Rough figures, taken from calculations and perturbed at random.

For a system consisting of substitutional Ti on the Zr site neighboring substitutional N on the O site (TiZr–NO) in baddeleyite (ZrO₂), the approximate DFT (r2SCAN) E(-2/-1) - E_VBM is 4.23 eV.
The approximate DFT (r2SCAN) number for the E(-4/-2) - E_VBM of a Ge vacancy defect (VGe) in alpha-quartz GeO₂ (No. 152) (remark: v_Ge(-4) may not be converged; v_Ge can rearrange into a lower defect) is about 3.2 eV.
Note that the approximate DFT (r2SCAN) E(+3/+5) - E_VBM for substitutional Y on the Hf site neighboring substitutional C on the O site (YHf–CO) in polar orthorhombic HfO₂ (No. 29) (remark: the host may rearrange around C_O–Y_Hf(+5); C_O–Y_Hf(+5) may not be converged; the host may rearrange around C_O–Y_Hf(+3)) is about 1.5 eV.
What does approximate hybrid DFT (HSE06) give for the E(+2/+4) - E_VBM of an O vacancy defect neighboring substitutional N on the O site (VO–NO) in monoclinic InGaZnO₄ (indium gallium zinc oxide) (No. 10, ordered alloy phase) (remark: the host may rearrange around N_O–v_O(+4); N_O–v_O(+4) may not be converged)? 0.54 eV.
With the approximate hybrid DFT (HSE06) functional, the E(-1/0) - E_VBM for substitutional Mg on the Zr site neighboring substitutional Ca on the Zr site (MgZr–CaZr) in monoclinic ZrO₂ (remark: the host may rearrange around Ca_Zr–Mg_Zr(0); the host may rearrange around Ca_Zr–Mg_Zr(-1)) works out to about 1.57 eV.
Approximate DFT (r2SCAN) E(0/+1) - E_VBM for substitutional Y on the Ti site neighboring substitutional F on the O site (YTi–FO) in anatase TiO₂: 0.0 eV.
The E(-2/0) - E_VBM that approximate DFT (r2SCAN) assigns to substitutional Zr on the Hf site neighboring substitutional Sn on the Hf site (ZrHf–SnHf) in monoclinic HfO₂ (No. 14) is 3.7 eV.
Question: For a S vacancy defect neighboring substitutional Cl on the S site (VS–ClS) in zincblende ZnS (remark: the host may rearrange around Cl_S–v_S(0); the host may rearrange around Cl_S–v_S(-1)), what is the E(-1/0) - E_VBM in approximate DFT (r2SCAN)? Answer: about 1.62 eV.
For substitutional N on the O site neighboring substitutional Ca on the La site (NO–CaLa) in rhombohedral AlLaO₃ (No. 167) (remark: the host may rearrange around Ca_La–N_O(+1)), the E(+1/+2) - E_VBM expected from approximate hybrid DFT (HSE06) is 1.9 eV.
We consider substitutional Ti on the Hf site neighboring substitutional Sc on the Hf site (TiHf–ScHf) in ferroelectric orthorhombic HfO₂, for which the approximate DFT (r2SCAN) E(-3/-2) - E_VBM is 4.55 eV.
For the E(-1/0) - E_VBM of Si on Hf's site next to interstitial F in monoclinic HfO2 (P21/c) (remark: the host may rearrange around Si_Hf–F_i(0); Si_Hf–F_i can rearrange into a lower defect), approximate hybrid DFT (HSE06) yields 1.55 eV.
The E(-1/+1) - E_VBM obtained with approximate hybrid DFT (HSE06) for substitutional O on the As site neighboring substitutional B on the Ga site (OAs–BGa) in zincblende GaAs (No. 216) is 0.87 eV.
For substitutional Ti on the Hf site neighboring substitutional N on the O site (TiHf–NO) in monoclinic HfO₂, the E(-1/+2) - E_VBM at the approximate DFT (r2SCAN) level of theory is about 1.17 eV.
The E(-1/+1) - E_VBM that approximate hybrid DFT (HSE06) assigns to a Hf vacancy defect neighboring substitutional F on the O site (VHf–FO) in tetragonal HfSiO₄ (No. 141) (remark: the host may rearrange around F_O–v_Hf(+1)) is 1.1 eV.
For a system consisting of an interstitial H atom neighboring substitutional Ga on the Si site (Hᵢ–Ga_Si) in quartz (SiO₂) (No. 154), the approximate PBE0 E(0/+1) - E_VBM is about 0.5 eV.
Within the approximate PBE0 approximation, the E(0/+2) - E_VBM for substitutional Sr on the Hf site neighboring substitutional S on the O site (SrHf–SO) in monoclinic HfO₂ (No. 14) takes the value about 2.6 eV.
For a system consisting of substitutional Y on the Hf site neighboring substitutional La on the Hf site (YHf–LaHf) in o-HfO₂ (No. 29) (remark: the host may rearrange around La_Hf–Y_Hf(+1)), the approximate hybrid DFT (HSE06) E(0/+1) - E_VBM is 0.7 eV.
We report the approximate DFT (r2SCAN) E(-2/-1) - E_VBM for the Al–vacancy pair (VSi–AlSi) in diamond cubic Si (No. 227) as 0.59 eV.
